Estimated by a model fitted to DFT

ML-estimated HSE06 hybrid DFT gives a C atom occupying an O lattice site complexed with a Fe atom occupying a Zr lattice site in monoclinic zirconia in P21/c a binding energy of the complex (neutral pair from neutral constituents, isolated defects minus complex) of 3.76 eV.
ML-estimated HSE06 hybrid DFT gives a Nb atom occupying a Ga lattice site complexed with the In vacancy in CuAu-type In0.5Ga0.5As (ordered alloy phase) a binding energy of the complex (Nb_Ga•• + V_In′ ⇌ (Nb_Ga–V_In)•, isolated defects minus complex) of 0.87 eV.
ML-estimated HSE06 hybrid DFT predicts that F on Si's site next to W on Si's site in 4H-SiC in P63mc has a binding energy of the complex (F_Si′ + W_Si× ⇌ (F_Si–W_Si)′, isolated defects minus complex) of 1.54 eV.
estimated HSE06 hybrid DFT gives substitutional N complexed with Be in an interstitial position in silicon (Si) a binding energy of the complex (Fermi level at the conduction band minimum, isolated defects minus complex) of 1.66 eV.
ML-estimated HSE06 hybrid DFT predicts that a Cl atom occupying a Se lattice site complexed with a Ni atom occupying a W lattice site in 2H-tungsten diselenide in P63/mmc has a binding energy of the complex (Fermi level in the middle of the gap, isolated defects minus complex) of 0.98 eV.
surrogate HSE06 hybrid DFT gives Y on Ga's site next to Y on Ga's site in zinc-blende GaP in F-43m a binding energy of the complex (Fermi level at the conduction band minimum, isolated defects minus complex) of -0.11 eV.
ML-HSE06 hybrid DFT predicts that the Ga vacancy complexed with K in an interstitial position in monoclinic gallium oxide has a binding energy of the complex (V_Ga′′ + K_i• ⇌ (V_Ga–K_i)′, isolated defects minus complex) of 2.36 eV.
ML-predicted HSE06 hybrid DFT gives substitutional Te complexed with H in an interstitial position in germanium (Ge) a binding energy of the complex (neutral pair from neutral constituents, isolated defects minus complex) of 1.82 eV.
ML-predicted HSE06 hybrid DFT gives a Si atom occupying an Y lattice site complexed with Be in an interstitial position in bixbyite yttrium oxide a binding energy of the complex (Fermi level in the middle of the gap, isolated defects minus complex) of 0.61 eV.
ML-predicted HSE06 hybrid DFT predicts that a Cl atom occupying an O lattice site complexed with a Li atom occupying a Mg lattice site in magnesium oxide (MgO) has a binding energy of the complex (Fermi level in the middle of the gap, isolated defects minus complex) of 1 eV.
surrogate HSE06 hybrid DFT predicts that a C atom occupying a La lattice site complexed with K in an interstitial position in A-type lanthanum oxide has a binding energy of the complex (C_La′′′′′ + K_i• ⇌ (C_La–K_i)′′′′, isolated defects minus complex) of 1.79 eV.
surrogate HSE06 hybrid DFT gives a Ta atom occupying a Hf lattice site complexed with K in an interstitial position in ordered Hf0.5Zr0.5O2 in Pc (ordered alloy phase) a binding energy of the complex (Fermi level in the middle of the gap, isolated defects minus complex) of 0.02 eV.
ML-estimated HSE06 hybrid DFT predicts that a Sc atom occupying a Zn lattice site complexed with a Si atom occupying a Zn lattice site in zinc oxide (ZnO) has a binding energy of the complex (Fermi level at the conduction band minimum, isolated defects minus complex) of -0.92 eV.
ML-predicted HSE06 hybrid DFT predicts that a Cd atom occupying an In lattice site complexed with a Cu atom occupying an In lattice site in indium phosphide (InP) has a binding energy of the complex (Cd_In′ + Cu_In× + h⁺ ⇌ (Cd_In–Cu_In)×, isolated defects minus complex) of 0.34 eV.
estimated HSE06 hybrid DFT gives a Sb atom occupying a Ga lattice site complexed with Na in an interstitial position in gallium nitride (GaN) a binding energy of the complex (Fermi level at the conduction band minimum, isolated defects minus complex) of -0.18 eV.
ML-predicted HSE06 hybrid DFT gives a Li atom occupying a B lattice site complexed with the B vacancy in boron nitride (BN) in F-43m a binding energy of the complex (Li_B′′ + V_B′ ⇌ (Li_B–V_B)′′′, isolated defects minus complex) of -0.34 eV.